Learned estimates of DFT results.

Compound & Symmetry & Theory & Remark & Predicted band gap [eV] \\
\hline
ZrPN3 & C2/c & ML-HSE06 & - & 3.14 \\
monoclinic Li$_{2}$La$_{4}$O$_{7}$ & C2/m & ML-DD-r²SCANH with spin-orbit coupling & - & 5.28 \\
K2PdSnSe4 & P1 & ML-HSE06 & - & 2.00 \\
triclinic BiCuF$_{8}$ & P$\bar{1}$ & ML-HSE06+D3 & - & 2.86 \\
monoclinic Ca$_{2}$ScTm$_{2}$GaO$_{8}$ & P2$_{1}$/m & ML-HSE06 & 4f levels left out & 5.13 \\
hexagonal KTiV$_{3}$SiO$_{12}$ & P6$_{3}$ & ML-HSE06 & - & 4.06 \\
orthorhombic Gd$_{2}$HfO$_{5}$ & Cmcm & ML-HSE06 & - & 5.51 \\
triclinic Cu$_{4}$O$_{4}$N & P$\bar{1}$ & ML-HSE06 & - & 1.57 \\
rhombohedral Al$_{35}$As$_{5}$P$_{18}$N$_{12}$ & R3 & ML-G0W0 with spin-orbit coupling & - & 2.30 \\
monoclinic Ba$_{7}$BePd$_{7}$O$_{15}$ & C2/c & ML-G0W0 with spin-orbit coupling & - & 2.69 \\
monoclinic Ba$_{4}$SiW$_{2}$S$_{12}$ & C2/m & ML-G0W0 with spin-orbit coupling & - & 2.49 \\
triclinic CeIrF$_{6}$ & P1 & ML-HSE06 & - & 3.09 \\